Estimated by a model fitted to DFT

wurtzite GaN (P63mc), interstitial C next to interstitial Na / estimated HSE06 hybrid DFT (remark: shallow levels aren't counted) / (+3/+2) triple donor level above the valence band 0.61 eV
monoclinic HfO₂, pair made of a Mo atom occupying a Hf lattice site and an As atom occupying an O lattice site / estimated HSE06 hybrid DFT (remark: shallow levels aren't counted) / (0/−1) acceptor level above the valence band 3.64 eV
w-AlN, pair made of a W atom occupying an Al lattice site and a Cl atom occupying a N lattice site / estimated HSE06 hybrid DFT (remark: shallow levels aren't counted) / (−1/−2) double acceptor level above the valence band 5.58 eV
monoclinic ZrO2 (P21/c), In on Zr's site next to Ta on Zr's site / ML-HSE06 hybrid DFT (remark: shallow levels aren't counted) / (0/−1) acceptor level above the valence band 4.79 eV
4H-SiC (P63mc), interstitial Cl next to interstitial K / surrogate HSE06 hybrid DFT (remark: shallow levels aren't counted) / (+2/0) transition level above the valence band 1.94 eV
β-Ga2O3 (C2/m), Mg on Ga's site next to Sc on Ga's site / surrogate HSE06 hybrid DFT (remark: shallow levels aren't counted) / (+1/0) donor level above the valence band 0.45 eV
theta-Al2O3 (C2/m), Sb on Al's site next to interstitial H / ML-estimated HSE06 hybrid DFT (remark: shallow levels aren't counted) / (+1/0) donor level above the valence band 4.64 eV